Task: estimate the ML-DFT-r2SCAN result for amorphous tellurium aluminum oxynitride (Al/(Te+Al) = 0.19, N/(N+O) = 0.24) (remark: a learned potential made the glass).
Answer: estimated energy gap including band tails 1.97 eV

Q: What does ML-r2SCAN+D3 give for amorphous Ga$_{0.15}$Ge$_{0.06}$Sb$_{0.07}$Te$_{0.65}$Se$_{0.07}$ (remark: a learned potential made the glass)?
A: The estimated band gap E$_{g}$ excluding band-tail states is 1.00 eV.

Q: What does ML-DFT-HSE06 give for amorphous Ge$_{0.16}$Si$_{0.17}$Se$_{0.67}$ (remark: a learned potential made the glass)?
A: The estimated band gap E$_{g}$ excluding band-tail states is 2.50 eV.

Q: What does ML-DFT-HSE06 give for amorphous silicon titanium oxynitride (Ti/(Si+Ti) = 0.21, N/(N+O) = 0.14) (remark: a learned potential made the glass)?
A: The estimated energy gap including band tails is 3.48 eV.

Q: What does ML-DFT-HSE06 give for amorphous As$_{0.38}$Sb$_{0.09}$S$_{0.53}$ (remark: a learned potential made the glass)?
A: The estimated band gap E$_{g}$ excluding band-tail states is 2.43 eV.

Q: What does ML-DFT-r2SCAN give for amorphous Ta$_{0.54}$Si$_{0.4}$Sr$_{0.06}$O$_{2.21}$ (remark: a learned potential made the glass)?
A: The estimated energy gap including band tails is 3.86 eV.

Q: What does ML-DFT-HSE06 give for amorphous titanium silicon oxynitride (Si/(Ti+Si) = 0.49, N/(N+O) = 0.13) (remark: a learned potential made the glass)?
A: The estimated energy gap including band tails is 3.38 eV.

Task: estimate the ML-DFT-r2SCAN result for amorphous silicon tantalum oxynitride (Ta/(Si+Ta) = 0.26, N/(N+O) = 0.36) (remark: a learned potential made the glass).
Answer: estimated energy gap including band tails 2.37 eV

Q: What does ML-DFT-HSE06 give for amorphous As$_{0.47}$Sb$_{0.07}$S$_{0.46}$ (remark: a learned potential made the glass)?
A: The estimated band gap E$_{g}$ excluding band-tail states is 2.26 eV.

Q: What does ML-DFT-r2SCAN give for amorphous Si44Al32Y24 oxide (remark: a learned potential made the glass)?
A: The estimated energy gap including band tails is 4.60 eV.

Q: What does ML-DFT-r2SCAN give for amorphous silicon strontium scandium oxynitride (Sr/(Si+Sr+Sc) = 0.14, Sc/(Si+Sr+Sc) = 0.1, N/(N+O) = 0.2) (remark: a learned potential made the glass)?
A: The estimated energy gap including band tails is 3.53 eV.

Task: estimate the ML-DFT-r2SCAN result for amorphous As52Al32Mg16 oxynitride with 36% N (remark: a learned potential made the glass).
Answer: estimated energy gap including band tails 2.68 eV